Neural-network predictions for materials that may not exist (not first-principles results)

[ML-r2SCAN+rVV10] monolayer HfSe2 in contact with Ta(110): unrelaxed W_sep = 1.86 J/m2
[ML-r2SCAN+rVV10] monolayer SnS2 in contact with Sn(101): unrelaxed W_sep = 0.53 J/m2